Approximate values from a learned model for known or invented materials (not simulated directly):

We ran ML-r²SCAN on Hf$_6$IrAl$_2$ intermetallic in No. 189 and found that its permittivity at 633 nm (ε2) is 18. When Ba$_3$Cu$_4$Ge$_{10}$Ir$_6$Au$_2$ in No. 194 is calculated with ML-r²SCAN, the permittivity at 633 nm (ε2) is 16. When Pt4Ru3 in R3 is calculated with ML-r²SCAN, the permittivity at 633 nm (ε2) is 36. We ran ML-r²SCAN on Pt$_2$Au$_2$Ti$_3$ intermetallic in No. 12 and found that its permittivity at 633 nm (ε2) is 22. When Ti$_3$N$_2$Si in No. 194 is calculated with ML-r²SCAN, the permittivity at 633 nm (ε2) is 24. When Rh$_2$PdZn$_3$ intermetallic in No. 123 is calculated with ML-r²SCAN, the permittivity at 633 nm (ε2) is 17. When V$_6$B$_6$Mo$_3$Au in No. 216 is calculated with ML-r²SCAN, the permittivity at 633 nm (ε2) is 27. We ran ML-r²SCAN on CaPdZnGa$_2$ intermetallic in No. 3 and found that its permittivity at 633 nm (ε2) is 17. We ran ML-r²SCAN on AlCoPt$_2$ intermetallic in No. 123 and found that its permittivity at 633 nm (ε2) is 27. When La$_3$Sn$_4$ intermetallic in No. 63 is calculated with ML-r²SCAN, the permittivity at 633 nm (ε2) is 20. We ran ML-r²SCAN on Rh5Au4Ge in P4/mmm and found that its permittivity at 633 nm (ε2) is 19. We ran ML-r²SCAN on the manganese ruthenium phosphide MnRu$_4$P$_{12}$ in No. 204 and found that its permittivity at 633 nm (ε2) is 9. When MgCoCu$_6$ intermetallic in No. 123 is calculated with ML-r²SCAN, the permittivity at 633 nm (ε2) is 15. When the aluminum tungsten selenide AlW$_4$Se$_8$ in No. 82 is calculated with ML-r²SCAN, the permittivity at 633 nm (ε2) is 5. We ran ML-r²SCAN on TiTa$_2$Mo intermetallic in No. 71 and found that its permittivity at 633 nm (ε2) is 20. We ran ML-r²SCAN on SrPt$_2$ intermetallic in No. 139 and found that its permittivity at 633 nm (ε2) is 20. We ran ML-r²SCAN on Y$_2$MgNi$_2$ intermetallic in No. 71 and found that its permittivity at 633 nm (ε2) is 18. When YSc$_2$MgZn$_4$ intermetallic in No. 166 is calculated with ML-r²SCAN, the permittivity at 633 nm (ε2) is 17. When YPdMg$_6$ intermetallic in No. 123 is calculated with ML-r²SCAN, the permittivity at 633 nm (ε2) is 14. We ran ML-r²SCAN on Ca$_2$Al$_5$Ga$_5$Si$_2$Ni$_2$ in No. 164 and found that its permittivity at 633 nm (ε2) is 24. When the potassium silver selenide KAg$_2$Se$_2$ in No. 139 is calculated with ML-r²SCAN, the permittivity at 633 nm (ε2) is 2. We ran ML-r²SCAN on CePtTe2 in Cmcm and found that its permittivity at 633 nm (ε2) is 13. We ran ML-r²SCAN on the lanthanum dysprosium sulfide La$_2$DyS$_2$ in No. 139 and found that its permittivity at 633 nm (ε2) is 6. We ran ML-r²SCAN on Al$_7$GeSb$_2$ in No. 139 and found that its permittivity at 633 nm (ε2) is 32.